Estimates from a network trained on simulations for real and hypothetical materials.

- AgGaO$_{2}$ [R$\bar{3}$m, No. 166], substitutional Er on the Ag site: ML-r²SCAN with HSE06 band edges (remark: further charges may be stable; 4f levels left out) donor level (+1/0) above Ev 1.95 eV
- Mg2Si2As3N [C2], Mg vacancy: ML-DFT-HSE06 (remark: further charges may be stable) donor level (+1/0) above Ev 0.26 eV
- Be2TeSe [I-42d], Te on Be's site: ML-DFT-HSE06 (remark: further charges may be stable) donor level (+1/0) above Ev 0.95 eV
- tetragonal SrNbVO₆ [P4/mmm], vanadium self-interstitial: ML-DFT-HSE06 (remark: further charges may be stable) donor level (+1/0) above Ev 2.28 eV
- orthorhombic Cs₂UO₂(P₂O₇) [Pmmn], point defect Hᵢ: ML-r²SCAN with HSE06 band edges (remark: further charges may be stable) donor level (+1/0) above Ev 2.98 eV
- orthorhombic Ba₂CaBi₂ [Cmc2₁], point defect Te_Bi: ML-DFT-HSE06 (remark: further charges may be stable) donor level (+1/0) above Ev 1.37 eV
- tetragonal Ta₉VO₂₅ [I4̄], point defect N_O: ML-DFT-HSE06 (remark: further charges may be stable) donor level (+1/0) above Ev 1.05 eV
- Si2OSeS2 [P-4n2], Si vacancy: ML-DFT-HSE06 (remark: further charges may be stable) donor level (+1/0) above Ev 0.54 eV
- YMgAlSe4 [Imma], F on Se's site: ML-r²SCAN+rVV10 with HSE06 band edges (remark: further charges may be stable) donor level (+1/0) above Ev 1.36 eV
- cubic Si₃N₄ [Fd3̄m], point defect Vac_Si: ML-DFT-HSE06 (remark: further charges may be stable) donor level (+1/0) above Ev 1.33 eV
- KNbSi3O9 [P-6c2], Cl on O's site: ML-DFT-HSE06 (remark: further charges may be stable) donor level (+1/0) above Ev 3.98 eV
- orthorhombic Li₃CaVCuO₆ [Cmcm], point defect Va_O: ML-DFT-HSE06 (remark: further charges may be stable) donor level (+1/0) above Ev 2.48 eV